Estimated by a model fitted to DFT

Formula	Method	Remark	Ideal work of separation [J m-2]
tetragonal BaO2 (001) deposited on wurtz-stannite Cu2MgSiS4 (010)	ML-r2SCAN+rVV10	-	0.4
rhombohedral NiS (11-20) deposited on cubic La (111)	ML-r2SCAN+rVV10	-	3.4
hexagonal Sc5Si3 (10-10) deposited on cubic BaF2 (111)	ML-r2SCAN+rVV10	this method failed a lab check: work of separation	1.1
PbO (001)/Mo (110) interface	ML-r2SCAN+rVV10	this method failed a lab check: a work of adhesion's change between two substrates	1
Fd-3m NdPt2(111) on I4/mcm Hf2Ge(112)	ML-r2SCAN+rVV10	-	4.1
rutile IrO2 (110) deposited on cubic PbSe (100)	ML-r2SCAN+rVV10	this method failed a lab check: work of separation	1.5
antiperovskite Ti3AlN (100) deposited on tetragonal Sr2Nb5O9 (001)	ML-r2SCAN+rVV10	-	3.2
orthorhombic ZrSi (010) deposited on cubic NaCl (110)	ML-r2SCAN+rVV10	this method failed a lab check: work of separation	0.5
F-43m ZnS(100) on I41/amd ThCl4(001)	ML-r2SCAN+rVV10	-	0.5
Hf(0001) on Pt-ended PtCoO2(0001) (delafossite structure)	ML-r2SCAN+rVV10	this method has passed no lab check, and failed one on pairs that react	7.2
fcc Co (100) deposited on tetragonal RuIn3 (001)	ML-r2SCAN+rVV10	this method failed a lab check: work of separation	2.6
P4/mmm FePd(101) on Fd-3m Si(100)	ML-r2SCAN+rVV10	this method failed a lab check: work of separation	3.1